Approximate values from a learned model for materials that may not exist (not first-principles results):

ML-r²SCAN gives melt-quenched amorphous Si24.2Mg13.6O62.1 (remark: a learned potential made the glass) a predicted gap with tail states of 4.35 eV.